Surrogate-model predictions

* polar orthorhombic HfO2, single Sr atom replacing Hf as a nearest neighbour of a single S atom replacing O: ML-estimated HSE06 (remark: shallow levels aren't counted) location of ε(+4/+2) above the valence band edge 1.58 eV